Approximate values: calculated results with some random noise added.

We consider P_Ge or P_Si at the Si0.5Ge0.5/Si(111) interface (2D concentration of 0.65×10¹⁴ atoms per cm²) (remark: the alloy is an ordered stand-in), for which the approximate DFT (r2SCAN) interface segregation energy E_seg with respect to bulk Si is about 0.0 eV.
System: Be migration by the vacancy mechanism in InP (F-43m, zinc-blende, on In's site, paired with a vacancy of In, charge -4) (remark: The guest and the vacancy have formal charges of one sign, so they may repel, and be kept together only by the definition); functional: approximate DFT (r2SCAN); migration barrier for 3D diffusion: about 2.31 eV.
Applied to Sn migration by the interstitial mechanism in AlN (P63mc, wurtzite, charge 0) (remark: r2SCAN's barrier changed by +0.33 eV from the smaller supercell to the larger, so it may not be converged in the cell's size), approximate DFT (r2SCAN) gives the three-dimensional diffusion barrier (upper limit) as about 1.1 eV.
At the approximate hybrid DFT (HSE06) level, the (+/2+) defect level above the top of the valence band for a vacancy of O next to a vacancy of O in MgO (Fm-3m) is 3.52 eV.
